{"compound": "As1 B2 P1", "space_group": "I-42d, tetragonal", "system": "As vacancy", "method": "ML-hybrid DFT (HSE06)", "remark": "further charges may be stable", "(0/+1) thermodynamic transition level above the valence band edge [eV]": 0.57}
{"compound": "ordered Zn0.75Cd0.25Se", "space_group": "Pmn21, orthorhombic", "system": "Zn interstitial", "method": "ML-hybrid DFT (HSE06)", "remark": "further charges may be stable", "(0/+1) thermodynamic transition level above the valence band edge [eV]": 1.92}
{"compound": "Ge1 O8 Ti3", "space_group": "C222, orthorhombic", "system": "interstitial H atom", "method": "ML-DD-RSH-CAM", "remark": "further charges may be stable", "(0/+1) thermodynamic transition level above the valence band edge [eV]": 4.35}
{"compound": "Co1 Hf1 Na1 S3", "space_group": "P21/m, monoclinic", "system": "S interstitial", "method": "ML-r2SCAN with HSE06 band edges", "remark": "further charges may be stable", "(0/+1) thermodynamic transition level above the valence band edge [eV]": 0.37}
{"compound": "As5 Ga4 In2 Sb2 Y1", "space_group": "C2, monoclinic", "system": "In vacancy", "method": "ML-hybrid DFT (HSE06)", "remark": "further charges may be stable", "(0/+1) thermodynamic transition level above the valence band edge [eV]": 0.36}
{"compound": "Mo1 O6 Y1 Zn2", "space_group": "C2/m, monoclinic", "system": "Ni replacing Mo", "method": "ML-r2SCAN with HSE06 band edges", "remark": "further charges may be stable", "(0/+1) thermodynamic transition level above the valence band edge [eV]": 0.74}
{"compound": "Ca4 N4 Ti1", "space_group": "P-1, triclinic", "system": "Mn replacing Ca", "method": "ML-hybrid DFT (HSE06)", "remark": "further charges may be stable", "(0/+1) thermodynamic transition level above the valence band edge [eV]": 1.06}
{"compound": "Cu2 S3 Si1", "space_group": "Cmc21, orthorhombic", "system": "F replacing S", "method": "ML-r2SCAN with HSE06 band edges", "remark": "further charges may be stable", "(0/+1) thermodynamic transition level above the valence band edge [eV]": 1.21}
{"compound": "Ba1 Mg2 Sb2", "space_group": "P-3m1, trigonal", "system": "S replacing Sb", "method": "ML-r2SCAN+rVV10 with HSE06 band edges", "remark": "further charges may be stable", "(0/+1) thermodynamic transition level above the valence band edge [eV]": 1.32}
{"compound": "ordered Al2CSe0.5S0.5", "space_group": "I-4, tetragonal", "system": "Ho replacing Al", "method": "ML-hybrid DFT (HSE06)", "remark": "further charges may be stable; 4f levels left out", "(0/+1) thermodynamic transition level above the valence band edge [eV]": 0.63}
{"compound": "As2 Hg1 K4", "space_group": "R-3m, rhombohedral", "system": "K interstitial", "method": "ML-r2SCAN+rVV10 with HSE06 band edges", "remark": "further charges may be stable", "(0/+1) thermodynamic transition level above the valence band edge [eV]": 1.33}
{"compound": "cadmium tin phosphide (CdSnP2)", "space_group": "I-42d, tetragonal", "system": "antisite Sn on the P sublattice", "method": "ML-hybrid DFT (HSE06)", "remark": "further charges may be stable", "(0/+1) thermodynamic transition level above the valence band edge [eV]": 0.29}
{"compound": "Te2SO7", "space_group": "Pmn21", "system": "Cl on O's site", "method": "ML-r2SCAN+rVV10 with HSE06 band edges", "remark": "further charges may be stable", "(0/+1) thermodynamic transition level above the valence band edge [eV]": 3.17}
{"compound": "RbNb3O8", "space_group": "C2/c", "system": "O vacancy", "method": "ML-r2SCAN with HSE06 band edges", "remark": "further charges may be stable", "(0/+1) thermodynamic transition level above the valence band edge [eV]": 3.81}
{"compound": "Ba2HfO4", "space_group": "I4/mmm", "system": "F on O's site", "method": "ML-r2SCAN with HSE06 band edges", "remark": "further charges may be stable", "(0/+1) thermodynamic transition level above the valence band edge [eV]": 4.88}
{"compound": "gallium nitride (GaN)", "space_group": "F-43m, cubic", "system": "S replacing N", "method": "ML-hybrid DFT (HSE06)", "remark": "further charges may be stable", "(0/+1) thermodynamic transition level above the valence band edge [eV]": 2.99}